{"compound": "BaZr₃O₄N₂", "space_group": "Cm, monoclinic", "method": "ML-r2SCAN", "remark": "without LO-TO splitting", "highest optical phonon frequency at Γ [cm-1]": 794}
{"compound": "Si₁₅O₈N₁₄", "space_group": "Cc, monoclinic", "system": "vacancy-mediated O self-diffusion, ion charge: -2, path: the easiest", "method": "ML-r²SCAN on a learned potential's paths", "migration energy [eV]": 2.0}
{"compound": "melt-quenched amorphous SiTeSe (atomic ratio Si:Te:Se = 66:6:28)", "method": "ML-r²SCAN+rVV10", "remark": "a learned potential made the glass", "E_form [eV/atom]": 0.0}
{"compound": "SrVO₃Br", "space_group": "Pnma, orthorhombic", "method": "ML-r2SCAN", "static dielectric constant κ": 13}
{"compound": "PbSnO3/NaTaO3 on LaGaO3(001)", "method": "an ML model of a dielectric-dependent hybrid with spin–orbit coupling", "remark": "this method failed a lab check", "conduction band step from the first layer to the second layer [eV]": 0.3}
{"compound": "YGa6 on InGaAs2(110)", "method": "ML-r²SCAN with HSE06 band edges", "remark": "this method failed a lab check", "Ec − EF at the interface [eV]": -0.2}
{"compound": "Ag₁₆AlB₁₅Se₃₂", "space_group": "I-4, tetragonal", "method": "ML-HSE06", "predicted E_gap [eV]": 2.6}
{"compound": "Yb on GaN(0001)", "method": "ML-r²SCAN with HSE06 band edges", "remark": "this method failed a lab check", "Ec − EF at the interface [eV]": 0.8}
{"compound": "amorphous Ge4S50Se46", "method": "ML-r²SCAN with HSE06's shift", "remark": "a learned potential made the glass; this method failed a lab check", "predicted optical gap E_opt from Tauc extrapolation [eV]": 1.9}
{"compound": "ThOF₂", "space_group": "P4/mmm, tetragonal", "method": "ML-HSE06", "predicted E_gap [eV]": 6.8}
{"compound": "GeP₂", "space_group": "Cm, monoclinic", "method": "ML-r²SCAN+rVV10", "mh* [m_0]": 0.6}
{"compound": "Ca2PaSb3", "space_group": "C2/m", "method": "ML-r²SCAN+rVV10", "G-modulus [GPa]": 30}
{"compound": "crystalline Ta₃HfAu₄ deposited on amorphous ZrO₂, with 7 O/nm² at the interface", "method": "ML-r2SCAN", "remark": "a learned potential made the glass; this method failed a lab check", "effective metal work function [eV]": 4.1}
{"compound": "ordered Sn₀.₂₅Ge₀.₇₅O₂", "space_group": "Immm, orthorhombic", "system": "Cl on the O site (Cl_{O})", "method": "ML-r²SCAN with HSE06 band edges", "remark": "further charges may be stable", "donor level (+1/0) above Ev [eV]": 3.2}
{"compound": "YMg₂Al", "space_group": "P4/mmm, tetragonal", "method": "ML-r2SCAN", "ρ(300 K) [μΩ cm]": 14}
{"compound": "MgHf₂O₆", "space_group": "P2/c, monoclinic", "method": "ML-r²SCAN+U", "predicted E_gap [eV]": 4.0}
{"compound": "Ag(111) on KMgF3(110) (cubic perovskite structure)", "method": "ML-r²SCAN+rVV10 with HSE06 band edges", "Ec − EF at the interface [eV]": 3.5}
{"compound": "film of OsB₂ on 6H-SiC (0001)", "method": "ML-r²SCAN with HSE06 band edges", "remark": "this method failed a lab check", "Ec − EF at the interface [eV]": 1.4}
{"compound": "Cu₂MnSiTe₄", "space_group": "I-42m, tetragonal", "method": "ML-HSE06", "predicted E_gap [eV]": 1.5}
{"compound": "ThGd", "space_group": "P6₃/mmc, hexagonal", "system": "(20-23) face", "method": "ML-r2SCAN", "work function [eV]": 3.3}
{"compound": "Pd5Ru3Ge2", "space_group": "I213", "method": "ML-r2SCAN", "ωp [eV]": 2.4}
{"compound": "RaHfS3", "space_group": "Pm-3m", "method": "ML-r²SCAN+rVV10", "electron effective mass [m_0]": 0.26}
{"compound": "NaAlO₂", "space_group": "R-3m, rhombohedral", "method": "ML-r²SCAN+U", "mh* [m_0]": 2.4}
{"compound": "Ca₄N₂S", "space_group": "Pnma, orthorhombic", "method": "ML-r²SCAN+rVV10", "mh* [m_0]": 1.9}